Estimated by a model fitted to DFT

Within ML-estimated hybrid DFT (HSE06), a defect pair of Cl replacing N and Mg replacing Al in AlN (remark: shallow levels aren't counted) is found to have a charge-state transition level (-1/0) referenced to the VBM of 5.3 eV. A defect pair of Sb replacing Al and Zr replacing Al in alpha-Al₂O₃ was studied in estimated hybrid DFT (HSE06) (remark: shallow levels aren't counted), where its charge-state transition level (+1/+3) referenced to the VBM equals 3.82 eV. Within surrogate hybrid DFT (HSE06), Sn on Zn's site next to Ta on Zn's site in wurtzite ZnO (space group P63mc) (remark: shallow levels aren't counted) is found to have a charge-state transition level (+2/+3) referenced to the VBM of 1.72 eV. A defect pair of Ru replacing C and Ti replacing Si in 4H-SiC was studied in ML-predicted hybrid DFT (HSE06) (remark: shallow levels aren't counted), where its charge-state transition level (+1/+2) referenced to the VBM equals 1.52 eV. Within ML-estimated hybrid DFT (HSE06), a defect pair of N replacing O and Sc replacing Hf in baddeleyite-type HfO₂ (remark: shallow levels aren't counted) is found to have a charge-state transition level (+4/+5) referenced to the VBM of 0.36 eV. Mg on Hf's site next to Zn on Zr's site in HfZrO4 (space group Pc) (an ordered alloy) was studied in ML-predicted hybrid DFT (HSE06) (remark: shallow levels aren't counted), where its charge-state transition level (0/+1) referenced to the VBM equals 0.63 eV. P on O's site next to Sc on Zr's site in monoclinic ZrO2 (space group P21/c) was studied in surrogate hybrid DFT (HSE06) (remark: shallow levels aren't counted), where its charge-state transition level (+2/+4) referenced to the VBM equals 2.42 eV. Y on In's site next to interstitial O in bixbyite In2O3 (space group Ia-3) was studied in ML-hybrid DFT (HSE06) (remark: shallow levels aren't counted), where its charge-state transition level (-2/0) referenced to the VBM equals 2.44 eV. A defect pair of In replacing Si and antisite Si on the Hf sublattice in tetragonal HfSiO₄ (space group I4₁/amd) was studied in estimated hybrid DFT (HSE06) (remark: shallow levels aren't counted), where its charge-state transition level (0/+1) referenced to the VBM equals 0.66 eV. A defect pair of Cu replacing Ga and an interstitial Cu atom in GaP was studied in estimated hybrid DFT (HSE06) (remark: shallow levels aren't counted), where its charge-state transition level (-1/0) referenced to the VBM equals 0.38 eV. Ga on Zr's site next to Mg on Zr's site in ZrSiO4 (space group I41/amd) was studied in ML-predicted hybrid DFT (HSE06) (remark: shallow levels aren't counted), where its charge-state transition level (-1/0) referenced to the VBM equals 0.9 eV. A defect pair of B replacing Si and I replacing O in sinoite (Si₂N₂O) was studied in ML-predicted hybrid DFT (HSE06) (remark: shallow levels aren't counted), where its charge-state transition level (+2/+3) referenced to the VBM equals 0.02 eV. Within estimated hybrid DFT (HSE06), a defect pair of an interstitial Na atom and the Si self-interstitial in Si (remark: shallow levels aren't counted) is found to have a charge-state transition level (0/+1) referenced to the VBM of 0.64 eV. Within estimated hybrid DFT (HSE06), a defect pair of C replacing La and Lu replacing La in A-type La₂O₃ (remark: shallow levels aren't counted) is found to have a charge-state transition level (+1/+2) referenced to the VBM of 0.7 eV. Within ML-predicted hybrid DFT (HSE06), a defect pair of Ni replacing B and Si replacing N in h-BN (space group P6₃/mmc) (remark: shallow levels aren't counted) is found to have a charge-state transition level (-2/-1) referenced to the VBM of 4.7 eV. A defect pair of Ga replacing P and antisite P on the In sublattice in InP was studied in estimated hybrid DFT (HSE06) (remark: shallow levels aren't counted), where its charge-state transition level (0/+1) referenced to the VBM equals 0.53 eV.